Estimates for ideal, clean interfaces

I4$_1$/amd Mo$_2$N (100) on a P$\bar{3}$m1 Ni$_2$In$_3$ (0001) substrate / estimated r2SCAN+rVV10 / work of separation 2.2 J/m²
Pnma LaRhO$_3$ (001) on a R$\bar{3}$c InF$_3$ (01$\bar{1}$2) substrate / estimated r2SCAN+rVV10 / work of separation 1.9 J/m²
F$\bar{4}$3m SiGe (110) on a F$\bar{4}$3m ErAuSn (110) substrate / estimated r2SCAN+rVV10 / work of separation 2.1 J/m²
Im-3m Li(110) on Cmce CoGe2(110) / estimated r2SCAN+rVV10 / work of separation 2.2 J/m²
Fd$\bar{3}$m MgAl$_2$O$_4$ (100) on a P$\bar{4}$m2 AlGaAs$_2$ (001) [zincblende (100)] substrate / estimated r2SCAN+rVV10 / work of separation 1.4 J/m²
Cmcm TaB (010) on an I4/mcm Mo$_5$Si$_3$ (100) substrate / estimated r2SCAN+rVV10 / work of separation 5.2 J/m²
I4/mcm Mo$_5$Ge$_3$ (110) on a P6$_3$/mmc Dy (0001) substrate / estimated r2SCAN+rVV10 / work of separation 3.4 J/m²
I4$_1$md NbAs (001) on a Fm$\bar{3}$m LaTe (100) substrate / estimated r2SCAN+rVV10 / work of separation 2.2 J/m²
P4$_2$/mnm RuO$_2$ (100) on a P4$_2$/mnm MoO$_2$ (100) substrate / estimated r2SCAN+rVV10 / work of separation 0.8 J/m²
P2$_1$/c MoO$_2$ (100) on an Imma BaAg$_2$ (011) substrate / estimated r2SCAN+rVV10 / work of separation 1.3 J/m²
P6$_3$/mcm Zr$_5$Al$_3$C (0001) on a Cmcm YGe (001) substrate / estimated r2SCAN+rVV10 / work of separation 2.8 J/m²
P4$_2$/mnm IrO$_2$ (110) on a Pm$\bar{3}$m TiRu (110) substrate / estimated r2SCAN+rVV10 / work of separation 5.1 J/m²
Pm$\bar{3}$m TiIr$_3$ (111) on a P6$_3$/mmc SrIn$_2$P$_2$ (0001) substrate / estimated r2SCAN+rVV10 (remark: this method failed a lab check: work of separation) / work of separation 2.7 J/m²
Fddd TiSi$_2$ (111) on a Cmcm HfGe$_2$ (001) substrate / estimated r2SCAN+rVV10 / work of separation 1.8 J/m²
Fd$\bar{3}$m YPt$_2$ (110) on a P6/mmm TiB$_2$ (0001) substrate / estimated r2SCAN+rVV10 / work of separation 5 J/m²
Rh (001) deposited on NiSi (210) (MnP structure) / estimated r2SCAN+rVV10 (remark: this method has passed no lab check, and failed one on pairs that react) / work of separation 4.5 J/m²